Approximate values: calculated results with some random noise added.

Here the VBM of MgS relative to AlGaN$_2$ for the MgS(100) [Fm$\bar{3}$m]/AlGaN$_2$(100) [Pmc2$_1$] [wurtzite (11-20)] interface is given by approximate r²SCAN+rVV10 with HSE06 band edges as 0.6 eV.
Question: For the SrTiO$_3$(110) [Pm$\bar{3}$m]/GaP(110) [F$\bar{4}$3m] interface, what is the VBM of SrTiO$_3$ relative to GaP in approximate r²SCAN+rVV10 with HSE06 band edges? Answer: -3.12 eV.
Our approximate r²SCAN+rVV10 with HSE06 band edges estimate of the VBM of Na$_3$OCl relative to CaCd$_2$P$_2$ for the Na$_3$OCl(100) [Pm$\bar{3}$m]/CaCd$_2$P$_2$(0001) [P$\bar{3}$m1] interface is about -1.8 eV.
Approximate r²SCAN+rVV10 with HSE06 band edges VBM of CaZn$_2$P$_2$ relative to SrCaSn for the CaZn$_2$P$_2$(0001) [P$\bar{3}$m1]/SrCaSn(100) [Pnma] interface: -0.50 eV.
This section concerns F-43m BAs(110) on Fm-3m CaF2(111), whose VBM of BAs relative to CaF$_2$ in approximate r²SCAN+rVV10 with HSE06 band edges is about 6.13 eV.
Based on approximate r²SCAN+rVV10 with HSE06 band edges, the VBM of GaAs relative to AlP for the GaAs(110) [F$\bar{4}$3m]/AlP(110) [F$\bar{4}$3m] interface is estimated at about 2.0 eV.
For the BaTiO$_3$(010) [Amm2]/GaP(110) [F$\bar{4}$3m] interface, the VBM of BaTiO$_3$ relative to GaP expected from approximate r²SCAN+rVV10 with HSE06 band edges is -2.24 eV.
Modelling the LaOS(110) [Cmce]/6H SiC(10$\bar{1}$0) interface with approximate r²SCAN+rVV10 with HSE06 band edges, one finds that the VBM of LaOS relative to SiC is about 0.46 eV.
The approximate r²SCAN+rVV10 with HSE06 band edges result for the VBM of MgO relative to Ba$_2$ZnAs$_2$ of Fm-3m MgO(100) on Ibam Ba2ZnAs2(010) is about -3.37 eV.
Estimated VBM of NdSF relative to Cu$_3$VSe$_4$ for the NdSF(001) [P4/nmm]/Cu$_3$VSe$_4$(100) [P$\bar{4}$3m] interface (remark: 4f levels left out) (approximate r²SCAN+rVV10 with HSE06 band edges): about -1.09 eV.
